Estimated by a model fitted to DFT

| formula | method | remark | work of separation [J m⁻²] |
|---|---|---|---|
| dysprosium(0001)/LiGa(110) junction | ML-predicted r2SCAN+rVV10 | - | 2 |
| I-42m Cu2CdSnS4(001) on P42/mnm MgH2(101) | ML-predicted r2SCAN+rVV10 | - | 0.5 |
| indium tantalate (010) with a sodium(110) overlayer | ML-predicted r2SCAN+rVV10 | this method failed a lab check: a work of adhesion's change between two substrates | 1.6 |
| ruthenium dioxide (110) with a lanthanum(111) overlayer | ML-predicted r2SCAN+rVV10 | this method has passed no lab check, and failed one on pairs that react | 4.7 |
| hafnium diboride (112̄0)/zinc thiogallate (100) junction | ML-predicted r2SCAN+rVV10 | this method failed a lab check: work of separation | 1.5 |
| YLF(101) with a rhodium(001) overlayer | ML-predicted r2SCAN+rVV10 | this method failed a lab check: a work of adhesion's change between two substrates | 0.6 |
| BaMg₂Bi₂(0001)/beryllium oxide (112̄0) junction | ML-predicted r2SCAN+rVV10 | - | 0.5 |
| tantalum iridium telluride (001)/LaRh(010) junction | ML-predicted r2SCAN+rVV10 | - | 1.2 |
| chromium(110)/Ba₂ZrS₄(001) junction | ML-predicted r2SCAN+rVV10 | this method failed a lab check: work of separation | 1.4 |
| Pm-3m TbMg(110) on Fdd2 Y3Ge5(001) | ML-predicted r2SCAN+rVV10 | - | 2 |
| sodium(100)/cubic carbon(111) junction | ML-predicted r2SCAN+rVV10 | this method failed a lab check: work of separation | 1.4 |
| Mo₃Ga(111)/titanium disulfide (0001) junction | ML-predicted r2SCAN+rVV10 | this method failed a lab check: work of separation | 2.6 |
| P21/c MoO2(100) on P-3m1 Ba3MgNb2O9(0001) | ML-predicted r2SCAN+rVV10 | this method failed a lab check: work of separation | 1.4 |
| AuSn(101̄0)/dititanium oxide (101̄0) junction | ML-predicted r2SCAN+rVV10 | - | 3.2 |
| Fm-3m ThO2(111) on Cmcm DyCl3(021) | ML-predicted r2SCAN+rVV10 | - | 0.5 |
| diplatinum silicide (112)/yttrium sesquicarbide (110) junction | ML-predicted r2SCAN+rVV10 | - | 2.8 |
| P6/mmm NbB2(0001) on R-3 ScCl3(0001) | ML-predicted r2SCAN+rVV10 | this method failed a lab check: work of separation | 0.5 |
| nickel(II) sulfide (101̄1)/SrAg₅(0001) junction | ML-predicted r2SCAN+rVV10 | - | 1.9 |
| rhodium(110)/titanium disilicide (010) [Cmcm] junction | ML-predicted r2SCAN+rVV10 | - | 5.2 |
| zirconium disilicide (001) with a niobium(110) overlayer | ML-predicted r2SCAN+rVV10 | this method has passed no lab check, and failed one on pairs that react | 3.6 |
| Ta₂Ni(211)/sodium(110) junction | ML-predicted r2SCAN+rVV10 | - | 1.5 |
| Pm-3m ScPd3(110) on P63/mmc YSF(10-10) | ML-predicted r2SCAN+rVV10 | this method failed a lab check: work of separation | 1.2 |
| yttrium hexaboride (111)/iron(II,III) oxide (111) junction | ML-predicted r2SCAN+rVV10 | - | 2.7 |
| indium arsenide (100)/TiPtSn(100) junction | ML-predicted r2SCAN+rVV10 | - | 2.4 |
| gold(111)/Ca₃VN₃(100) junction | ML-predicted r2SCAN+rVV10 | this method failed a lab check: work of separation | 1.2 |
| SmRh(110)/Ca₃Ti₂O₇(110) junction | ML-predicted r2SCAN+rVV10 | this method failed a lab check: work of separation | 1.5 |
| Pnnm CrB4(101) on I41md TaP(001) | ML-predicted r2SCAN+rVV10 | - | 5.3 |
| I-42d CuInS2(101) on R3m BaTiO3(11-20) | ML-predicted r2SCAN+rVV10 | - | 0.8 |
| titanium diboride (0001)/gadolinium aluminate (110) junction | ML-predicted r2SCAN+rVV10 | this method failed a lab check: work of separation | 2.8 |
| ScAlN₂(100) [wurtzite (11-20)]/Ba₃As₂O₈(0001) junction | ML-predicted r2SCAN+rVV10 | - | 0.9 |
| lutetium monosulfide (100)/YNi₂(100) junction | ML-predicted r2SCAN+rVV10 | - | 1.9 |
| BaCu₂O₂(001)/Ba₃TiS₅(001) junction | ML-predicted r2SCAN+rVV10 | - | 1.3 |